# Predictions of a model fitted to DFT for possibly hypothetical materials

ML-r2SCAN predicts that Al₆Au₅Ru [#65] has a solar energy absorption of an opaque layer of 32.3 %.
ML-r2SCAN gives Fe₁₀Ga₆NiPd₆Si [#65] a solar energy absorption of an opaque layer of 38.7 %.
ML-r2SCAN predicts that OSc₂Sn [#123] has a solar energy absorption of an opaque layer of 48.6 %.
ML-r2SCAN predicts that Al₈Ca₃Fe₃InY [#63] has a solar energy absorption of an opaque layer of 44.2 %.
ML-r2SCAN gives Y3In3TiS8 [R-3m] a solar energy absorption of an opaque layer of 72.1 %.
ML-r2SCAN gives Ta3Pt2Cu [P4/mmm] a solar energy absorption of an opaque layer of 35.9 %.
ML-r2SCAN predicts that CuSe₄TiZr [#202] has a solar energy absorption of an opaque layer of 63.7 %.
ML-r2SCAN gives Cu₅IrSc₆ [#65] a solar energy absorption of an opaque layer of 41.8 %.
ML-r2SCAN predicts that Ga₄Ni₂SrTi [#166] has a solar energy absorption of an opaque layer of 46.6 %.
ML-r2SCAN predicts that ZnGa5Al4 [C2/m] has a solar energy absorption of an opaque layer of 14.4 %.
ML-r2SCAN predicts that Au₆Co₇Cu₅Ni₂Rh₁₂ [#25] has a solar energy absorption of an opaque layer of 29.7 %.
ML-r2SCAN gives AgDy₂Ta₇ [#115] a solar energy absorption of an opaque layer of 38.4 %.
ML-r2SCAN gives B₃Nb₅Zn [#193] a solar energy absorption of an opaque layer of 43.7 %.
ML-r2SCAN+rVV10 gives InNPr₃ [#221] a solar energy absorption of an opaque layer of 48.1 %.
ML-r2SCAN gives Cr₂Pt₃Yb [#191] a solar energy absorption of an opaque layer of 37.8 %.
ML-r2SCAN predicts that ZrRhPdAl [F-43m] has a solar energy absorption of an opaque layer of 46.9 %.
ML-r2SCAN+rVV10 gives Ga₂GeNi [#160] a solar energy absorption of an opaque layer of 33.5 %.
ML-r2SCAN predicts that Ni2HfGa [I4/mmm] has a solar energy absorption of an opaque layer of 48.5 %.
ML-r2SCAN gives LiMg4Pt2Au11 [P4/mmm] a solar energy absorption of an opaque layer of 27.5 %.
ML-r2SCAN predicts that B₃NV₈ [#166] has a solar energy absorption of an opaque layer of 41.0 %.
ML-r2SCAN predicts that Y15Ni [Pm-3m] has a solar energy absorption of an opaque layer of 43.1 %.
ML-r2SCAN predicts that BaC₂Co₃GaPa₂ [#65] has a solar energy absorption of an opaque layer of 47.0 %.
ML-r2SCAN predicts that InNi₅Se₄Te₄ [#216] has a solar energy absorption of an opaque layer of 46.0 %.
ML-r2SCAN gives La6Mg2Ga3Ag10Ir3 [P4/mmm] a solar energy absorption of an opaque layer of 39.3 %.
ML-r2SCAN gives AuNi₂Y₃Zn₃ [#189] a solar energy absorption of an opaque layer of 36.9 %.
ML-r2SCAN predicts that GaLaZn [#194] has a solar energy absorption of an opaque layer of 47.0 %.
ML-r2SCAN predicts that Ca2Cu3P4 [Ibam] has a solar energy absorption of an opaque layer of 61.9 %.
ML-r2SCAN predicts that MgPt₁₂Sc₃ [#123] has a solar energy absorption of an opaque layer of 40.6 %.
ML-r2SCAN+rVV10 gives Ir₂RuTe₃ [#164] a solar energy absorption of an opaque layer of 43.2 %.
ML-r2SCAN predicts that MoPdTi₆ [#139] has a solar energy absorption of an opaque layer of 39.1 %.
ML-r2SCAN predicts that Ta4Si2Ni3Ge2P [P4/mmm] has a solar energy absorption of an opaque layer of 45.9 %.
ML-r2SCAN predicts that La2Ir3InAl4 [P-4m2] has a solar energy absorption of an opaque layer of 40.8 %.